Compound  Symmetry  Case  Method  Defect formation energy [eV]
trigonal WLa2Te6O18  P3c1  neutral La vacancy (VLa), at the La-rich extreme  ML-DFT (r2SCAN)  12.8
cubic sodium chlorate  -  neutral O vacancy (VO), at the O-rich extreme  ML-DFT (r2SCAN)  1.7
hexagonal BiAgBa  P-6m2  neutral Ba vacancy (VBa), at the Ba-rich extreme  ML-DFT (r2SCAN)  3.2
Ge3B14C9O13  P21/m  neutral O vacancy, O-rich  ML-DFT (r2SCAN)  6.7
orthorhombic AgPdCa  Imma  neutral Pd vacancy (VPd), at the Pd-rich extreme  ML-DFT (r2SCAN)  1.8
Hg4P2Se3  P2221  neutral Se vacancy, Se-rich  ML-r²SCAN+rVV10  1.3
orthorhombic BiMg2O6N  Cmcm  neutral O vacancy (VO), at the O-rich extreme  ML-DFT (r2SCAN)  2.2
monoclinic Ru4ScPt3O14  C2  neutral O vacancy (VO), at the O-rich extreme  ML-DFT (r2SCAN)  2.9
orthorhombic CuSO3  Pbcn  neutral O vacancy (VO), at the O-rich extreme  ML-r²SCAN+U  2.8
monoclinic Al2Zn3S6  C2  neutral S vacancy (VS), at the S-rich extreme  ML-r²SCAN+rVV10  3.5
orthorhombic U2Cs5S4IF8  Immm  neutral Cs vacancy (VCs), at the Cs-rich extreme  ML-r²SCAN+rVV10  4.1
rhombohedral SnV2Nb6Sr3S16  R3m  neutral vanadium vacancy (Vac(V)), at the V-rich extreme  ML-DFT (r2SCAN)  2.4
orthorhombic BaSi2S2O12  P2_12_12_1  neutral S vacancy (VS), at the S-rich extreme  ML-DFT (r2SCAN)  9.1
monoclinic Nb4Si3  P2_1/c  neutral Si vacancy (VSi), at the Si-rich extreme  ML-DFT (r2SCAN)  2.4
orthorhombic SnTiSr3O7  Ima2  neutral Sr vacancy (VSr), at the Sr-rich extreme  ML-DFT (r2SCAN)  8.7
Ta2V4W5  P-1  neutral Ta vacancy, Ta-rich  ML-DFT (r2SCAN)  3.6
Ca2Au9Ga3  C222  neutral Ga vacancy, Ga-rich  ML-DFT (r2SCAN)  0.9
Ba2SrWO6  Fm-3m  neutral O vacancy, O-rich  ML-DFT (r2SCAN)  6.0
tetragonal FeAgSr2O3S  P4/nmm  neutral O vacancy (VO), at the O-rich extreme  ML-DFT (r2SCAN)  4.0
Y4SiN4  P4/nmm  neutral N vacancy, N-rich  ML-DFT (r2SCAN)  3.3
La6Mg6Fe5B4  P31m  neutral Fe vacancy, Fe-rich  ML-DFT (r2SCAN)  0.8
tetragonal Ti2SnO6  P-4  neutral O vacancy (VO), at the O-rich extreme  ML-DFT (r2SCAN)  3.7
rhombohedral zinc metasilicate  R3c  neutral Si vacancy (VSi), at the Si-rich extreme  ML-DFT (r2SCAN)  12.9
orthorhombic InAu2  Pnma  neutral Au vacancy (VAu), at the Au-rich extreme  ML-DFT (r2SCAN)  0.1